Estimated by a model fitted to DFT

At the surrogate r2SCAN+rVV10 level, MAX-phase Ti2AlN(0001) grown on trigonal V6C5(0001) shows a separation work of 6.86 J m⁻².
According to surrogate r2SCAN+rVV10, P4/mmm CoPt(001) on Fm-3m SrO(100) (remark: this method failed a lab check: work of separation) has a separation work of 0.81 J m⁻².
At the surrogate r2SCAN+rVV10 level, P63/mmc Cr2AlC(0001) on P42/mnm SnO2(110) (remark: this method failed a lab check: work of separation) shows a separation work of 2.85 J m⁻².
At the surrogate r2SCAN+rVV10 level, cubic HoTl(100) grown on cubic YPt3(100) shows a separation work of 4.55 J m⁻².
According to surrogate r2SCAN+rVV10, R-3m HgIn(10-14) on Pnma NiSi(111) has a separation work of 2.15 J m⁻².
At the surrogate r2SCAN+rVV10 level, orthorhombic YSi(111) grown on hexagonal PtSb(10-10) shows a separation work of 1.54 J m⁻².
At the surrogate r2SCAN+rVV10 level, Im-3m V(110) on P4/mmm K2PtCl4(100) (remark: this method failed a lab check: work of separation) shows a separation work of 1.34 J m⁻².
At the surrogate r2SCAN+rVV10 level, orthorhombic BaCl2(100) grown on cubic Tl2PtCl6(110) shows a separation work of 0.31 J m⁻².
At the surrogate r2SCAN+rVV10 level, pyrite-type PdSb2(111) grown on rhombohedral TlSbTe2(0001) (remark: this method failed a lab check: work of separation) shows a separation work of 1.01 J m⁻².
According to surrogate r2SCAN+rVV10, orthorhombic GeF2(011) grown on orthorhombic CaBr2(110) has a separation work of 0.42 J m⁻².
According to surrogate r2SCAN+rVV10, fluorite-structured CaF2(111) with a Be(0001) overlayer (remark: this method failed a lab check: a work of adhesion's change between two substrates) has an ideal work of separation (W_sep) of 0.43 J m⁻².
At the surrogate r2SCAN+rVV10 level, P63/mmc InGaO3(0001) on Fm-3m CaS(100) shows a separation work of 0.7 J m⁻².
According to surrogate r2SCAN+rVV10, F-43m ZnTe(100) on P212121 BeO2H2(011) has a separation work of 0.55 J m⁻².
According to surrogate r2SCAN+rVV10, tetragonal ZnGeAs2(100) grown on cubic GaP(110) has a separation work of 1.16 J m⁻².
According to surrogate r2SCAN+rVV10, tetragonal CuGaSe2(110) grown on cubic K2Se(110) has a separation work of 0.65 J m⁻².
According to surrogate r2SCAN+rVV10, P6/mmm MgB2(10-10) on P4/mbm Hf3Ge2(100) has a separation work of 4.62 J m⁻².
According to surrogate r2SCAN+rVV10, tetragonal SrGa4(101) grown on hexagonal Ti(10-11) has a separation work of 3.21 J m⁻².
At the surrogate r2SCAN+rVV10 level, rhombohedral Y2C(0001) grown on rhombohedral Ca2AsI(0001) (remark: this method failed a lab check: work of separation) shows a separation work of 0.71 J m⁻².
According to surrogate r2SCAN+rVV10, monoclinic Nb2Se(001) grown on tetragonal Ta5Ge3(110) has a separation work of 2.46 J m⁻².
At the surrogate r2SCAN+rVV10 level, hexagonal LaBr3(10-10) grown on trigonal AgScSe2(10-12) shows a separation work of 0.5 J m⁻².
At the surrogate r2SCAN+rVV10 level, F-43m AlSb(110) on P42/mnm MgH2(110) shows a separation work of 0.89 J m⁻².
At the surrogate r2SCAN+rVV10 level, trigonal Si3N4(10-10) grown on cubic ZrOS(100) shows a separation work of 2.39 J m⁻².
According to surrogate r2SCAN+rVV10, tetragonal Hf2Si(001) grown on tetragonal CuAu(001) has a separation work of 4.44 J m⁻².
According to surrogate r2SCAN+rVV10, Fm-3m NiO(100) on Fm-3m LiF(100) has a separation work of 1.64 J m⁻².
At the surrogate r2SCAN+rVV10 level, pyrite-type PdSb2(111) grown on D03 LaMg3(111) shows a separation work of 3 J m⁻².
At the surrogate r2SCAN+rVV10 level, cubic YSe(100) grown on orthorhombic Sr3Sn2O7(100) (remark: this method failed a lab check: work of separation) shows a separation work of 1.66 J m⁻².
According to surrogate r2SCAN+rVV10, rock-salt TbAs(100) grown on fcc Pt(100) has a separation work of 3.2 J m⁻².
According to surrogate r2SCAN+rVV10, Pnma SrNbO3(010) on Pm-3m LaMg(110) has a separation work of 1.66 J m⁻².
According to surrogate r2SCAN+rVV10, tetragonal MoSi2(101) grown on monoclinic TiO(201) has a separation work of 2.93 J m⁻².
At the surrogate r2SCAN+rVV10 level, cubic SiC2N4(100) grown on cubic BaZrO3(100) shows a separation work of 1.09 J m⁻².
According to surrogate r2SCAN+rVV10, tetragonal InBi(001) grown on cubic YPd3(111) has a separation work of 1.88 J m⁻².
At the surrogate r2SCAN+rVV10 level, WC-type ZrTe(10-11) grown on α-Cr2O3(01-12) (remark: this method failed a lab check: work of separation) shows a separation work of 2.93 J m⁻².